Surrogate-model predictions

formula	symmetry	case	method	remark	result
GaAs	F-43m	interstitial F atoms, q = +1, zinc-blende	ML-predicted r2SCAN	-	energy barrier for diffusion (excluding formation) 1.24 eV
Y2O3	-	Cl_int carrying total charge +3, bixbyite	ML-r2SCAN	-	migration barrier 2.07 eV
α-quartz SiO2	-	K_Si-P_Si complex	estimated HSE06	shallow levels aren't counted	-1/-2 level relative to the VBM 3.14 eV
crystalline InGaZnO4, with Ga and Zn ordered in rows	-	nearest-neighbour pair of substitutional W on the Zn site and S at a site normally held by O	ML-predicted HSE06	-	Fermi-level-dependent binding energy at the valence band's top -2.84 eV
SiGe, ordered as zinc blende (the real alloy is random)	-	N_i defect directly beside C on the Si sublattice	ML-estimated HSE06	-	binding energy for C_Si(0) + N_i(-1) → C_Si–N_i(-1) 0.74 eV
bulk 2H-WS2	-	single N interstitial and the O-on-S substitution on neighbouring sites	surrogate HSE06	-	complex binding energy with E_F at the valence band's top 0.48 eV
zinc-blende InP	F-43m	Ga on P's site next to Li on In's site	ML-estimated HSE06	-	stabilization energy of the pair in Ga_P(+1) + Li_In(-1) → Ga_P–Li_In(0) 1.81 eV
h-BN	P63/mmc	C_i-Mn_i pair	estimated HSE06	shallow levels aren't counted	(0/-1) level measured from the valence band maximum 3.97 eV